Surrogate-model predictions

β-Ga2O3, B on Ga's site next to interstitial N by estimated HSE06 → complex binding energy, B_Ga(+1) + N_i(+2) + h⁺ → B_Ga–N_i(+4) 1.43 eV
4H-SiC, Cl on the C sublattice next to Cl occupying one C site by estimated HSE06 → binding energy for E_F pinned at the valence band's top -3.21 eV
anatase TiO2, Si_O substitutional defect and interstitial Cr on neighbouring sites by ML-estimated HSE06 (remark: shallow levels aren't counted) → +5/+4 level relative to the VBM 2.55 eV
Si, Ge_int(-2), diamond-cubic by ML-estimated r2SCAN → migration barrier 0.73 eV
rutile GeO2, Al_Ge substitutional defect next to substitutional W on the Ge site by ML-estimated HSE06 (remark: shallow levels aren't counted) → 0/-1 level, VBM-referenced 3.73 eV
monoclinic HfO2, As_int with charge +5 by ML-predicted HSE06 → migration energy 2.92 eV
α-Al2O3, Na_i defect as a nearest neighbour of Ti on the Al sublattice by ML-HSE06 → binding energy when E_F lies at the valence band's top -0.34 eV
cassiterite (SnO2), nearest-neighbor pair of a W_Sn substitution and Ta substituting for Sn by ML-HSE06 → pair binding energy (Ta_Sn(+1) + W_Sn(0) → Ta_Sn–W_Sn(+1)) 0.19 eV
garnet Y3Al5O12, +2 state of Ru in interstitial configuration by ML-predicted r2SCAN → migration energy 1.41 eV
C (Fd-3m), S hopping via vacancies, diamond-cubic, on C's site, paired with a vacancy of C, charge -2 by surrogate r2SCAN → migration barrier 7.34 eV
In0.5Ga0.5As, with In and Ga in alternate (001) planes (the real alloy is mostly random), Be at a Ga site next to Ti at a Ga site by ML-predicted HSE06 → binding energy for all-neutral constituents 0.88 eV
β-Si3N4 (P63/m), 1NN complex of substitutional Cd on the Si site with H at an interstitial site by ML-predicted HSE06 → defect-pair binding energy for Cd_Si(0) + H_i(+1) → Cd_Si–H_i(+1) 0.67 eV
germanium, Fe on the Ge site paired with a Ge vacancy carrying total charge -2 by ML-r2SCAN → energy barrier for diffusion (excluding formation) 1.23 eV
wurtzite AlN, Cr interstitial in the +2 charge state by ML-predicted r2SCAN → long-range migration barrier 2.4 eV
α-quartz SiO2 (P3221), Nb_Si-F_i pair by ML-HSE06 → binding energy with the Fermi level at the valence band's top -0.28 eV
zinc-blende GaSb, diffusing S interstitials in charge state -2 by surrogate r2SCAN → migration energy 1.14 eV